Approximate values: calculated results with some random noise added.

For reference, the approximate HSE06 shift of the band offsets (In0.25Ga0.75N less GaN) for boron substituted for gallium or indium at the interface between In$_{0.25}$Ga$_{0.75}$N and the GaN(0001) substrate (2.85 × 10¹⁴ atoms per square centimeter) is about -0.2 eV.
We consider the zinc–zinc complex ($\mathrm{Zn_{In}}$–$\mathrm{Zn_{In}}$) in bixbyite In$_2$O$_3$ (remark: the host may rearrange around Zn_In–Zn_In(+1)), for which the approximate HSE06 transition level above valence band (+1/0) is 0.42 eV.
Note on O on S's site next to a vacancy of S in 2H-WS2 (P63/mmc): binding energy (positive if they attract) (between neutral defects) with approximate HSE06 is -0.3 eV.
For the valence band offset (Al0.5Ga0.5As less GaAs) of the Al$_{0.5}$Ga$_{0.5}$As/GaAs(001) heterojunction, approximate r2SCAN yields about -0.28 eV.
Estimated hole barrier from the lower sheet into the upper for a vertical PtSeTe/WTeSe heterostructure of monolayers (remark: this method failed a lab check: barrier for holes) (approximate r²SCAN+rVV10 with HSE06 band edges): -0.06 eV.
For reference, the approximate HSE06+SOC electron barrier from the first layer into the second for Hg0.6875Cd0.3125S0.0625Se0.9375/Zn0.25Cd0.75Se0.875Te0.125 on CdSe0.6875Te0.3125(001) is about 0.94 eV.
In the case of C migration by the interstitial mechanism in BN (P63/mmc, hexagonal, charge 0, unpaired electrons: 2), the upper bound on the migration barrier (in all three dimensions) from approximate r2SCAN is about 2.84 eV.
The approximate r2SCAN prediction for the upper bound on the migration barrier (in all three dimensions) of lithium hopping between interstitial positions in hexagonal AlN (P6$_3$mc, wurtzite, q = +1) is 1.60 eV.
What does approximate HSE06 give for the transition level above valence band (-2/-3) of the vacancy–boron complex ($\mathrm{V_{N}}$–$\mathrm{B_{N}}$) in hexagonal BN (remark: B_N–v_N(-2) has rearranged away from the named sites; B_N–v_N(-3) has rearranged away from the named sites; B_N–v_N(-3) may not be converged; at or just beyond a band edge in HSE06)? 6.29 eV.
For a P$\bar{4}$m2 HgCdTe$_2$(100) [zincblende (110)]/P6$_3$mc CdSe(10$\bar{1}$0) stack, approximate r²SCAN+rVV10 with HSE06 band edges gives the conduction offset (film less substrate) as about 0.0 eV.
For the segregation energy from the bulk for the S-on-Si defect in atomic layer 1 (site 1, next to 4 Si atoms) of the Si/amorphous Ti$_{0.33}$Si$_{0.67}$ junction, sample 2, the approximate HSE06+SOC value is about -1.8 eV.
At the approximate r2SCAN level, the migration barrier (along [0 1 0]) for nickel hopping between interstitial positions in orthorhombic YF$_3$ (Pnma, orthorhombic, q = 0) is about 1.29 eV.
The table lists the approximate r2SCAN metastable transition level above valence band (+1/0) for the hydrogen–vacancy complex ($\mathrm{H_{i}}$–$\mathrm{V_{As}}$) in zinc-blende AlAs as 0.5 eV.
In this work, the migration barrier (in all three dimensions) for copper hopping between interstitial positions in cubic GaP (F$\bar{4}$3m, zinc-blende, q = +1) at the approximate HSE06 level is 0.1 eV.
As for C on O's site next to Ta on Hf's site in HfO2 (Pca21) (remark: C_O–Ta_Hf(+7) may not be converged), the metastable transition level below conduction band (+7/+6) with approximate HSE06 comes out at 3.1 eV.
Q: What is the approximate r²SCAN+rVV10 with HSE06 band edges hole barrier from the lower sheet into the upper for a vertical AlOCl/In2Se3-tet heterostructure of monolayers (remark: this method failed a lab check: barrier for holes)? A: 3.4 eV.
With the approximate HSE06 functional, the metastable transition level below conduction band (-2/-3) for B on N's site next to Si on B's site in h-BN (P63/mmc) (remark: B_N–Si_B(-3) may not be converged) works out to about 0.26 eV.
